Estimates from a network trained on simulations for materials that may not exist (not calculations):

At the ML-r2SCAN level, the (100) face of ordered Mg0.5Zn0.5S (space group Pna2_1, no. 33) shows an E_vac − E_VBM of 6.60 eV.

According to ML-r2SCAN+rVV10, the (120) face of CaSn2Te3 (space group Pnma, no. 62) has an E_vac − E_VBM of 4.43 eV.

According to ML-r2SCAN, the (11-2) face of CaV3O8 (space group C2/m, no. 12) has an E_vac − E_VBM of 6.30 eV.

At the ML-r2SCAN level, the (100) face of Sr3MnGeO7 (space group Cmcm, no. 63) shows an E_vac − E_VBM of 4.49 eV.

According to ML-r2SCAN, the (21-30) face of PbTcO3 (space group P6_3/mmc, no. 194) has an E_vac − E_VBM of 4.40 eV.

According to ML-r2SCAN, the (010) face of Na4MoTe2 (space group P-1, no. 2) has an E_vac − E_VBM of 2.88 eV.

According to ML-r2SCAN, the (01-12) face of AcHS (space group R-3m, no. 166) has an E_vac − E_VBM of 5.26 eV.

According to ML-r2SCAN, the (101) face of Li6Al2Hg2Ge2O11 (space group Imm2, no. 44) has an E_vac − E_VBM of 5.53 eV.

According to ML-r2SCAN+rVV10, the (001) surface of Ca2Ti9In2Ge4O31 (space group P-1) has an E_vac − E_VBM of 7.01 eV.

At the ML-r2SCAN+rVV10 level, the (101) face of Sn3S5 (space group Pnma, no. 62) shows an E_vac − E_VBM of 5.44 eV.

At the ML-r2SCAN level, the (110) face of Na2SiP2 (space group Ibam, no. 72) shows an E_vac − E_VBM of 2.81 eV.

According to ML-r2SCAN, the (001) face of alphaII-vanadyl phosphate has an E_vac − E_VBM of 8.45 eV.